These calculated values have been blurred a little, so none is exact.

As for Ru with Hg in solid solution (600 K), the segregation energy at the most favorable site with approximate r2SCAN meta-GGA comes out at -1.30 eV.
As for S in Ti at 600 K, the segregation energy at the most favorable site with approximate r2SCAN meta-GGA comes out at about -0.98 eV.
Within the approximate r2SCAN meta-GGA approximation, the segregation energy at the most favorable site for Tl in Ni at 500 K takes the value about -1.5 eV.
The approximate r2SCAN meta-GGA functional places the segregation energy at the most favorable site for Co with Ti in solid solution (650 K) at about -0.92 eV.
The approximate r2SCAN meta-GGA segregation energy at the most favorable site for Ir with H in solid solution (550 K) is about -1.0 eV.
Result for Ni with Pd in solid solution (550 K), approximate r2SCAN meta-GGA level, segregation energy at the most favorable site: -0.8 eV.
The short answer is that the approximate r2SCAN meta-GGA segregation energy at the most favorable site for N in Ni at 650 K is about -1.26 eV.
In the approximate r2SCAN meta-GGA description of Mo with Bi in solid solution (450 K), the segregation energy at the most favorable site is about -1.63 eV.
Within approximate r2SCAN meta-GGA, the segregation energy at the most favorable site for vanadium in Rh at 800 K comes to -0.34 eV.
The approximate r2SCAN meta-GGA data give the segregation energy at the most favorable site for Ru with Al in solid solution (600 K) as about -0.60 eV.
With approximate r2SCAN meta-GGA, the segregation energy at the most favorable site for Ta with O in solid solution (400 K) is about -1.10 eV.
What does approximate r2SCAN meta-GGA give for the segregation energy at the most favorable site of Ir with Br in solid solution (400 K)? about -2.22 eV.
